formula	functional	remark	result
Cd0.8125Zn0.1875Te/Mg0.875Cd0.125Te heterostructure on CdTe(001)	ML-HSE06 + SOC	this method failed a lab check	VBM of Zn0.1875Cd0.8125Te relative to Cd0.125Mg0.875Te 0.60 eV
Al0.75Ga0.25P/Al0.125Ga0.875As0.9375Sb0.0625 on GaAs(110)	ML-HSE06 + SOC	this method failed a lab check	VBM of Al0.75Ga0.25P relative to Al0.125Ga0.875As0.9375Sb0.0625 -0.84 eV
Al0.5Ga0.5As0.25Sb0.75/AlSb0.9375As0.0625 heterostructure on InAs(001)	ML-HSE06 + SOC	this method failed a lab check	VBM of Al0.5Ga0.5As0.25Sb0.75 relative to AlAs0.0625Sb0.9375 0.17 eV
Al0.3125Ga0.6875N/In0.1875Al0.8125N on Al0.0625Ga0.9375N(0001)	ML-HSE06 + SOC	this method failed a lab check	VBM of Al0.3125Ga0.6875N relative to In0.1875Al0.8125N 0.09 eV
Ge0.4375Si0.5625/Si0.28125Ge0.59375Sn0.125 heterostructure on Si(001)	ML-HSE06 + SOC	this method failed a lab check	VBM of Si0.5625Ge0.4375 relative to Si0.28125Ge0.59375Sn0.125 -0.59 eV
Al0.1875In0.8125As/ZnTe heterostructure on InAs(001)	ML-HSE06 + SOC	this method failed a lab check	VBM of In0.8125Al0.1875As relative to ZnTe 0.04 eV
Ga0.125Al0.875As/In0.125Ga0.875As0.6875Sb0.3125 heterostructure on GaAs(001)	ML-HSE06 + SOC	this method failed a lab check	VBM of Al0.875Ga0.125As relative to In0.125Ga0.875As0.6875Sb0.3125 -1.05 eV
Sn0.125Ge0.875/GaP0.625As0.375 heterostructure on In0.125Al0.8125Ga0.0625As0.0625P0.9375(001)	ML-HSE06 + SOC	this method failed a lab check	VBM of Ge0.875Sn0.125 relative to GaAs0.375P0.625 1.24 eV
GaAs/Al0.5625Ga0.4375As0.6875P0.3125 heterostructure on GaAs(001)	ML-HSE06 + SOC	this method failed a lab check	VBM of GaAs relative to Al0.5625Ga0.4375As0.6875P0.3125 0.43 eV
Si0.125Ge0.875/Si0.1875Ge0.8125 on Ge(110)	ML-HSE06 + SOC	this method failed a lab check	VBM of Si0.125Ge0.875 relative to Si0.1875Ge0.8125 0.04 eV
GaAs0.3125Sb0.6875/Cd0.875Mg0.125S0.8125Te0.1875 on InP(001)	ML-HSE06 + SOC	this method failed a lab check	VBM of GaAs0.3125Sb0.6875 relative to Cd0.875Mg0.125S0.8125Te0.1875 1.46 eV
Al0.375In0.625P/ZnSe heterostructure on GaAs(001)	ML-HSE06 + SOC	this method failed a lab check	VBM of In0.625Al0.375P relative to ZnSe 0.30 eV
AlSb/AlSb0.625As0.375 heterostructure on InP(001)	ML-HSE06 + SOC	this method failed a lab check	VBM of AlSb relative to AlAs0.375Sb0.625 0.34 eV
Ge0.71875Si0.28125/Ge0.21875Si0.78125 heterostructure on Al0.75Ga0.25As(110)	ML-HSE06 + SOC	this method failed a lab check	VBM of Si0.28125Ge0.71875 relative to Si0.78125Ge0.21875 0.30 eV
MgS/In0.3125Al0.375Ga0.3125As heterostructure on GaAs(001)	ML-HSE06 + SOC	this method failed a lab check	VBM of MgS relative to In0.3125Al0.375Ga0.3125As -2.43 eV
AlAs0.5P0.375Sb0.125/AlAs heterostructure on GaAs(001)	ML-HSE06 + SOC	this method failed a lab check	VBM of AlAs0.5P0.375Sb0.125 relative to AlAs 0.15 eV